Estimates from a network trained on simulations for materials that may not exist.

Q: What does ML-r²SCAN+rVV10 give for the (20-1) surface of Sr2PdH4 (space group P21/m)?
A: The ionization potential (IP) is 3.18 eV.

Task: estimate the ML-r²SCAN+rVV10 result for a neutral As vacancy (VAs) in Sr4Ca8Te4As3Se2Br3 (space group P-1, No. 2) (As-rich conditions).
Answer: defect formation enthalpy ΔH_f 4.19 eV

Task: estimate the ML-r2SCAN meta-GGA result for Hf2Ge2Co (space group I4/mmm).
Answer: estimated energy gap 0.00 eV

Task: estimate the ML-r2SCAN meta-GGA result for PrMgSbO (space group P4/nmm).
Answer: average lattice thermal conductivity κ_L at 300 K without isotope scattering (Boltzmann transport equation, r2SCAN) 5.2 W/m·K

Task: estimate the ML-r2SCAN meta-GGA result for Zr6GeSb3P2 (space group C2/m).
Answer: ΔE_f -1.10 eV atom⁻¹

Task: estimate the ML-r2SCAN meta-GGA result for MgScInS4 (space group Imma, No. 74) (remark: without LO-TO splitting).
Answer: maximum zone-center phonon frequency (no LO-TO splitting) 373 1/cm

Q: What does ML-DD-RSH-CAM give for S substituting for Sb (SSb) in orthorhombic Sb2O3 (space group Pccn, No. 56) (remark: further charges may be stable)?
A: The donor level (0/+) above E_v is 2.06 eV.

Q: What does ML-r2SCAN meta-GGA give for O at infinite dilution in bcc Ta?
A: The enthalpy of solution from the pure element is -2.44 eV.

Task: estimate the ML-r2SCAN meta-GGA result for Tm3Ir4Ge13 (space group Pm-3n, No. 223).
Answer: ΔE_f -0.50 eV atom⁻¹

Q: What does an ML model of a dielectric-dependent hybrid+SOC give for the β-AlGaO3–β-AlIn0.25Ga0.75O3 heterointerface, (001) orientation, at the in-plane lattice constant of β-In0.5Ga1.5O3 (remark: this method failed a lab check)?
A: The valence band step from β-AlIn0.25Ga0.75O3 to β-AlGaO3 is 0.07 eV.

Q: What does ML-r²SCAN+rVV10 with HSE06 band edges give for a Ni(111) coating on fluorite-structured CdF2(111)?
A: The φ_Bn is 0.55 eV.

Task: estimate the ML-r2SCAN meta-GGA result for AcY3O6 (space group Ia-3).
Answer: high-frequency dielectric constant ε_∞ 3.80